Approximate values from a learned model for known or invented materials:

Na₂Si₃P₃ in C2/m | ML-DFT (r2SCAN) | estimated energy band gap 1.58 eV
Sr₇NbSi₂N₉ (111) surface in P2₁/m, from the bulk band edges | ML-DFT (r2SCAN) | valence band maximum below the vacuum level 2.30 eV